Rough figures, taken from calculations and perturbed at random

Compound; System; Method; Binding energy of the +1 complex [eV]
4H-SiC; nearest-neighbour pair of substitutional C on the Si site and Mg on the Si sublattice; approximate HSE06; 0.26